# Learned estimates of DFT results for real and hypothetical materials

With ML-B3LYP, we obtain for Rb3NaMg6Sn2O12 (space group R-3) (remark: without LO-TO splitting) an ω_max(Γ) of 630 cm⁻¹.

With ML-r2SCAN+U, we obtain for Y6Ni6S10O5 (space group P2221) (remark: without LO-TO splitting) an ω_max(Γ) of 593 cm⁻¹.

With ML-r2SCAN+rVV10, we obtain for AlCl2F (space group C2/m) a shear modulus of elasticity of 19 GPa.

Calculations on Ba4Be2Al6O3(YO3)8 (space group R32) with ML-DFT (r2SCAN) yield a static dielectric constant of 16.